Within ML-BEEF-vdW, on RPBE's structures, a (111) slab of tetragonal ZrAg₂Au intermetallic (space group I4̄m2) is found to have an adsorption energy ΔE_ads of CO calculated with the BEEF-vdW functional of -1.41 eV. A (303̄2) slab of hexagonal calcium palladium silicide (Ca₆PdSi₂) (space group P6̄2m) was studied in an ML model of the study of adsorption in HSE06 (starting from r2SCAN's structures), where its Ead of H using HSE06 equals -0.87 eV. Within an ML model of the study of adsorption in HSE06 (starting from r2SCAN's structures), the (100) surface of ScTi2N2 (space group Immm) is found to have an Ead of H using HSE06 of -0.96 eV. A (001) slab of orthorhombic YCaSn₂ intermetallic (space group Pmma) was studied in ML-RPBE, where its ΔE_H (RPBE) equals 0.04 eV. A (011) slab of orthorhombic Bi₄LaAcB₂O₁₂ (space group F222) was studied in ML-RPBE, where its DFT-RPBE CH₃ adsorption energy equals 1.25 eV. Within ML-RPBE, the (001) surface of LaZr2Pt (space group P42/n) is found to have a ΔE_H (RPBE) of -0.84 eV. Within ML-RPBE, the (102) surface of Ti5Cu3 (space group P4/mmm) is found to have a ΔE_N (RPBE) of -3.01 eV. Within ML-BEEF-vdW, on RPBE's structures, a (010) slab of orthorhombic V₂SiSe₃ (space group Imm2) is found to have an energy of adsorption Ead of hydrogen at the BEEF-vdW level of 0.19 eV. The (0001) surface of K2HfSeO6 (space group P-31c) was studied in ML-RPBE, where its DFT-RPBE CO adsorption energy equals -0.34 eV. The (100) surface of Ni3B (space group I-4) was studied in ML-DFT (r2SCAN), where its Ead of O using r²SCAN equals -0.60 eV. A (100) slab of monoclinic hafnium strontium oxide (Hf₄Sr₂O) (space group C2/m) was studied in ML-DFT (r2SCAN), where its Ead of F using r²SCAN equals -3.14 eV. The (110) surface of Hf2ZrC2 (space group C2/m) was studied in ML-RPBE, where its ΔE_S (RPBE) equals -3.43 eV. Within ML-RPBE, a (100) slab of orthorhombic palladium titanium oxide (PdTiO₄) (space group Cmmm) is found to have a DFT-RPBE OH adsorption energy of 1.17 eV. Within ML-DFT (r2SCAN), the (100) surface of HfMg2Mn4Fe (space group C2/m) is found to have an Ead of Cl using r²SCAN of -2.45 eV. Within ML-RPBE, a (201) slab of orthorhombic rhodium thallium oxide (RhTl₂O) (space group Cmmm) is found to have a DFT-RPBE COOH adsorption energy of -0.45 eV. Within ML-RPBE, a (530) slab of orthorhombic Fe₃CoY₄ intermetallic (space group Cmc2₁) is found to have a ΔE_H (RPBE) of -0.78 eV.